Formula	Space group	System	Functional	Remark	Result
Na4Sr3Si2N6	C2/c	-	ML-r²SCAN+rVV10	-	predicted Eg 1.8 eV
Bi0.5La0.5GaO3–SrTiO3 heterointerface grown on LaScO3(001)	-	-	an ML model of a dielectric-dependent hybrid + spin-orbit coupling	this method failed a lab check	conduction band offset ΔEc (positive if lower in La0.5Bi0.5GaO3) -0.9 eV
NaMg2AlTe4	I-42m, no. 121	neutral aluminum vacancy, Al-rich conditions	ML-r²SCAN+rVV10	-	ΔEf 4.1 eV
Tl3BSe3	P2_1/m, no. 11	beryllium substitutional on boron	ML-r²SCAN+rVV10 with HSE06 band edges	further charges may be stable	E(0/-) - E_VBM 0.0 eV
FrCoRhF6	Imma, no. 74	-	ML-HSE06	-	predicted Eg 3.0 eV
Zr0.7Si0.3O1.71N0.19 on top of GaN	-	-	ML-r²SCAN with hybrid band edges	a learned potential made the glass; this method failed a lab check	CBO (Zr0.7Si0.3O1.71N0.19 relative to GaN) 1.7 eV
CuBeV2O7	C2, no. 5	-	ML-r²SCAN and HSE06	-	static dielectric constant 10
Ag(111)/single-layer GaTe junction	-	-	ML-r²SCAN+rVV10 with HSE06 band edges	this method failed a lab check	n-type Schottky barrier 0.4 eV
Hg0.375Cd0.125Mg0.5S/GaAs0.5625P0.4375 on GaAs(001)	-	-	ML-HSE06 + spin-orbit coupling	this method failed a lab check	valence band offset ΔEv (positive if lower in GaAs0.5625P0.4375) -1.3 eV
Ba4Y4Ni4Te3S9	P-1	-	ML-r²SCAN+rVV10	-	E_form -1.8 eV per atom
Ag(111) in contact with NaTaO3(001) (orthorhombic perovskite structure)	-	-	ML-r²SCAN+rVV10 with HSE06 band edges	-	n-type Schottky barrier 0.3 eV
Si-Ga-Sn-In-O glass (cation ratio Si:Ga:Sn:In = 41:30:16:13)	-	-	ML-r²SCAN with HSE06's shift	a learned potential made the glass; this method failed a lab check	predicted band gap energy by the Tauc method 3.7 eV